# Output of a DFT surrogate

interface between Mo(110) and PdCoO2(01−12); ML-r2SCAN+rVV10 (remark: this method failed a lab check); interface separation energy 3.50 J/m2